ML-r2SCAN meta-GGA predicts that Lu3AlN (Cmcm) has a plasmonic quality −ε1/ε2 at 633 nm of 0.02.